{"formula": "GaGeTe", "sg": "R-3m", "case": "Sb on Te's site", "xc": "ML-HSE06", "remark": "further charges may be stable", "acceptor ionization energy (0/−) [eV]": 0.00}
{"formula": "Mn1 O6 W1 Zn2", "sg": "R3, no. 146", "case": "nitrogen-on-oxygen substitution", "xc": "ML-r2SCAN with HSE06 band edges", "remark": "further charges may be stable", "acceptor ionization energy (0/−) [eV]": 0.83}
{"formula": "tellurium(IV) oxide", "sg": "P4₁2₁2, no. 92", "case": "antimony-on-tellurium substitution", "xc": "ML-HSE06", "remark": "further charges may be stable", "acceptor ionization energy (0/−) [eV]": 1.08}
{"formula": "Al1 B1 F6", "sg": "R-3, no. 148", "case": "magnesium-on-aluminum substitution", "xc": "ML-HSE06", "remark": "further charges may be stable", "acceptor ionization energy (0/−) [eV]": 1.77}
{"formula": "Li5AlTe4", "sg": "Pmmn", "case": "Al vacancy", "xc": "ML-r2SCAN with HSE06 band edges", "remark": "further charges may be stable", "acceptor ionization energy (0/−) [eV]": 1.15}
{"formula": "gallium monoarsenide", "sg": "F-43m, no. 216", "case": "zinc-on-gallium substitution", "xc": "ML-r2SCAN with HSE06 band edges", "remark": "further charges may be stable", "acceptor ionization energy (0/−) [eV]": 0.01}
{"formula": "P4 Sr3 Y2", "sg": "Pnma, no. 62", "case": "nitrogen-on-phosphorus substitution", "xc": "ML-HSE06", "remark": "further charges may be stable", "acceptor ionization energy (0/−) [eV]": 1.61}
{"formula": "Cl2 Na1 O2 V1", "sg": "P2₁, no. 4", "case": "sodium vacancy", "xc": "ML-r2SCAN with HSE06 band edges", "remark": "further charges may be stable", "acceptor ionization energy (0/−) [eV]": 1.14}
{"formula": "gallium(III) antimonide", "sg": "F-43m, no. 216", "case": "antimony vacancy", "xc": "ML-r2SCAN with HSE06 band edges", "remark": "further charges may be stable", "acceptor ionization energy (0/−) [eV]": 0.32}
{"formula": "Ca1 Mg3 N4 Si1", "sg": "I4₁/a, no. 88", "case": "lithium-on-magnesium substitution", "xc": "ML-HSE06", "remark": "further charges may be stable", "acceptor ionization energy (0/−) [eV]": 0.57}
{"formula": "orthorhombic magnesium tin nitride", "case": "lithium-on-magnesium substitution", "xc": "ML-DD-RSH-CAM", "remark": "further charges may be stable", "acceptor ionization energy (0/−) [eV]": 1.18}
{"formula": "digallium trisulfide", "sg": "Cc, no. 9", "case": "tin-on-gallium substitution", "xc": "ML-HSE06", "remark": "further charges may be stable", "acceptor ionization energy (0/−) [eV]": 1.93}
{"formula": "P1 Ru1 Se1", "sg": "P2₁/c, no. 14", "case": "iodine-on-selenium substitution", "xc": "ML-r2SCAN with HSE06 band edges", "remark": "further charges may be stable", "acceptor ionization energy (0/−) [eV]": 0.67}
{"formula": "Er1 Na1 S2", "sg": "R-3m, no. 166", "case": "zirconium-on-erbium substitution", "xc": "ML-r2SCAN with HSE06 band edges", "remark": "further charges may be stable; 4f levels left out", "acceptor ionization energy (0/−) [eV]": 3.16}
{"formula": "BiSnSbO6", "sg": "P-31c", "case": "Al on Sn's site", "xc": "ML-r2SCAN with HSE06 band edges", "remark": "further charges may be stable", "acceptor ionization energy (0/−) [eV]": 0.28}
{"formula": "indium monophosphide", "sg": "P6₃mc, no. 186", "case": "magnesium-on-indium substitution", "xc": "ML-HSE06", "remark": "further charges may be stable", "acceptor ionization energy (0/−) [eV]": 0.05}
{"formula": "diyttrium triselenide", "sg": "Fddd, no. 70", "case": "arsenic-on-selenium substitution", "xc": "ML-DD-RSH-CAM", "remark": "further charges may be stable", "acceptor ionization energy (0/−) [eV]": 1.21}
{"formula": "AgAlS2", "sg": "R-3m", "case": "Ag vacancy", "xc": "ML-r2SCAN with HSE06 band edges", "remark": "further charges may be stable", "acceptor ionization energy (0/−) [eV]": 0.12}
{"formula": "Mg2 N8 Si5", "sg": "P2₁, no. 4", "case": "native nitrogen interstitial", "xc": "ML-HSE06", "remark": "further charges may be stable", "acceptor ionization energy (0/−) [eV]": 2.54}
{"formula": "YScSe3", "sg": "C2/m", "case": "Mg on Sc's site", "xc": "ML-r2SCAN+rVV10 with HSE06 band edges", "remark": "further charges may be stable", "acceptor ionization energy (0/−) [eV]": 0.00}
{"formula": "ordered SiSe₁.₅S₀.₅", "sg": "Cm, no. 8", "case": "sulfur vacancy", "xc": "ML-r2SCAN+rVV10 with HSE06 band edges", "remark": "further charges may be stable", "acceptor ionization energy (0/−) [eV]": 2.81}
{"formula": "PKU-5 (Al4B6O15)", "case": "Pd on Al's site", "xc": "ML-HSE06", "remark": "further charges may be stable", "acceptor ionization energy (0/−) [eV]": 3.48}
{"formula": "yttrium aluminium garnet", "sg": "Ia-3d, no. 230", "case": "molybdenum-on-yttrium substitution", "xc": "ML-HSE06", "remark": "further charges may be stable", "acceptor ionization energy (0/−) [eV]": 5.42}
{"formula": "Ca2 O8 Ti3", "sg": "P6₃mc, no. 186", "case": "titanium vacancy", "xc": "ML-r2SCAN with HSE06 band edges", "remark": "further charges may be stable", "acceptor ionization energy (0/−) [eV]": 1.68}
{"formula": "BaY2O4", "sg": "C2/c", "case": "Ba on Y's site", "xc": "ML-r2SCAN with HSE06 band edges", "remark": "further charges may be stable", "acceptor ionization energy (0/−) [eV]": 1.14}
{"formula": "Be1 In6 Mn2 S4 Se8", "sg": "Pmc2₁, no. 26", "case": "indium-on-sulfur antisite defect", "xc": "ML-HSE06", "remark": "further charges may be stable", "acceptor ionization energy (0/−) [eV]": 1.52}
{"formula": "Pr2 S8 Si2 Sn1", "sg": "P1, no. 1", "case": "lithium-on-silicon substitution", "xc": "ML-r2SCAN+rVV10 with HSE06 band edges", "remark": "further charges may be stable; 4f levels left out", "acceptor ionization energy (0/−) [eV]": 0.67}
{"formula": "Pt2 Se3 Tl1", "sg": "P-3m1, no. 164", "case": "carbon-on-selenium substitution", "xc": "ML-r2SCAN with HSE06 band edges", "remark": "further charges may be stable", "acceptor ionization energy (0/−) [eV]": 0.77}
{"formula": "Cr1 Lu3 Mg2 S8", "sg": "R-3m, no. 166", "case": "lutetium-on-chromium antisite defect", "xc": "ML-HSE06", "remark": "further charges may be stable", "acceptor ionization energy (0/−) [eV]": 2.87}
{"formula": "Nb2 S9", "sg": "P-1, no. 2", "case": "phosphorus-on-sulfur substitution", "xc": "ML-r2SCAN+rVV10 with HSE06 band edges", "remark": "further charges may be stable", "acceptor ionization energy (0/−) [eV]": 0.74}
{"formula": "Au2O(SeO3)2", "sg": "Pba2", "case": "Cl on O's site", "xc": "ML-r2SCAN+rVV10 with HSE06 band edges", "remark": "further charges may be stable", "acceptor ionization energy (0/−) [eV]": 2.39}
{"formula": "As4 Be1 Mg1 Sn2", "sg": "I-4, no. 82", "case": "oxygen-on-arsenic substitution", "xc": "ML-r2SCAN+rVV10 with HSE06 band edges", "remark": "further charges may be stable", "acceptor ionization energy (0/−) [eV]": 0.46}